Machine-learning estimates, not calculations

## cubic Y2O3 (Ia-3), Ta on Y's site next to a vacancy of O
ML-predicted hybrid DFT (HSE06) results
binding energy (positive if they attract) (between neutral defects): 0.6 eV